Estimates, from a fitted model

# ML-estimated formation enthalpy [eV per atom]; ML-estimated volume per atom [Å³]
CaFe6Ni2O12 is -1.81 10.51
TiCo2C is -0.43 10.32
Yb2Sn2S7 is -1.26 22.5
Li3Au2 is -0.43 15.48
Pd4Ge3 is -0.50 15.46
Tb5O4(SeO3)2F3 is -3.18 13.87
AsCu2KO5 is -1.38 13.55
Ag8SiSe6 is -0.23 21.9
molybdenum trisulfide (MoS3) [P-42_1c] is -0.62 20.2
Al2Ni is -0.47 14.57
Cs3InTe3 is -1.08 46.9
Zn2B2PdPbO8 is -1.79 11.25
NaNdBr4 is -2.10 31.5
KV(HO2)2 is -1.87 12.73
K2AgCeBr6 is -1.82 34.0
EuK0.95O0.1Se0.9F is -2.77 24.0